However they are worded, all statements below give machine-learned estimates of the named method's results, not calculations or measurements. Some random noise has been added.

The binding energy of the complex (neutral defects, positive means attraction) that estimated HSE06 assigns to Fe on Ge's site next to interstitial Mn in zinc-blende SiGe (F-43m, an ordered alloy) is about 1.9 eV.
For reference, the estimated HSE06 pair binding energy (neutral pair from neutral constituents, energy released on pairing) for the Pd_Zn–Sc_i complex in SeZn is 2.9 eV.
The estimated HSE06 prediction for the association energy (positive means attraction) for neutral pair from neutral constituents of a defect pair of La on the Zr site and interstitial Na in monoclinic HfZrO4 (HZO) (Pc, ordered mixed crystal) is 4.84 eV.
Density functional theory with estimated HSE06 puts the binding energy for neutral pair from neutral constituents (positive if bound) for a N interstitial next to Na at a substitutional site (N<sub>i</sub>–Na<sub>Ge</sub>) in diamond-cubic germanium (Fd-3m) at 1.93 eV.
The binding energy (positive if they attract) (between neutral defects) obtained with estimated HSE06 for Re on Ge's site next to interstitial Au in diamond-cubic Ge (Fd-3m) is 1.0 eV.
Estimated r2SCAN segregation energy (negative when the best interface site is more stable than a site inside the semiconductor) for In on the Si sublattice at the junction of ZrO1.71N0.19 and SiGe3(001) (remark: an idealized interface; a learned potential made the glass): -0.52 eV.
[estimated r2SCAN+rVV10] The relaxed work of adhesion for Pb(001) in contact with B-ended aluminium diboride-structured NbB2(0001) across an interface containing B at 0.38 monolayer coverage (remark: this method has passed no lab check, and failed one on pairs that react) is 1.1 J m⁻².
